ML-DFT-r2SCAN predicts that tetragonal Al3Co4Si2Ge12B3 [I-4, tetragonal] has a largest shear thickness coupling k2 of 0.5 %.
ML-r²SCAN shifted to the HSE06 gap gives trigonal Cs2AlAgH6 [P-3m1, trigonal] a refractive index at 589 nm (across c) of 1.81.
ML-r²SCAN+rVV10 gives monoclinic Y6AuP2As3 [C2/m, monoclinic] a wavelength (dip in reflectance) of 648 nm.
ML-DFT-r2SCAN predicts that cubic Ho6Al23 [Fm-3m, cubic] has a resistivity times mean free path of 28.6 ×10⁻¹⁶ Ω m².
ML-r²SCAN+rVV10 gives monoclinic AgAsSe2 [Cm, monoclinic] a highest plasma frequency of 0.81 eV.
ML-DFT-r2SCAN gives Ce5Y11O24 [P1] a largest shear thickness coupling k2 of 0.3 %.
ML-r²SCAN+rVV10 shifted to the HSE06 gap gives orthorhombic BaIn2Te2S2 [Cccm, orthorhombic] a refractive index at long wavelengths of 2.48.
ML-DFT-r2SCAN gives orthorhombic Rb3TeRhO4 [Cmcm, orthorhombic] an electron density of states mass of 7.0 m_e.
ML-DFT-r2SCAN gives monoclinic NaGa7Ge4O19 [P2_1/m, monoclinic] (absolute temperature 300 K) a frequency below which heat is carried (50%) of 58.9 cm-1.
ML-r²SCAN+rVV10 predicts that rhombohedral GdInTe2 [R-3m, rhombohedral] has a distance to the next conduction band of 0.34 eV.
ML-r²SCAN+U predicts that rhombohedral LiTaFe2B2P2O13 [R-3, rhombohedral] has a predicted least direct gap of 2.61 eV.
ML-DFT-r2SCAN gives tetragonal Mg15Ti12Mn6Mo2Pt [P4/mmm, tetragonal] a resistivity times mean free path along best axis of 18.0 ×10⁻¹⁶ Ω m².
ML-r²SCAN+rVV10 shifted to the HSE06 gap predicts that tetragonal ZnIn2SiAs4 [I-42m, tetragonal] has a predicted onset above band gap of 0.067 eV.
ML-DFT-HSE06 predicts that the (0 0 1) facet of tetragonal K3BAs2 [P4_2/mnm, tetragonal] (from the bulk band edges) has an electron affinity of 0.34 eV.
ML-DFT-r2SCAN predicts that tetragonal La2HfAu4Sb3 [P-4m2, tetragonal] has an interband ε2 (0.75 eV) of 30.1.
ML-r²SCAN+rVV10 gives cubic NaYTe2 [Fd-3m, cubic] a vibrational free energy (200 K) of -13.4 meV/atom.